Approximate values from a learned model for possibly hypothetical materials:

With ML-r²SCAN, we obtain for UCo2Ge2 (uranium cobalt germanide) (space group I4/mmm) a hydrostatic bulk modulus of 126 GPa. With ML-r²SCAN, we obtain for intermetallic TaMnFeSn (space group F-43m) a hydrostatic bulk modulus of 144 GPa.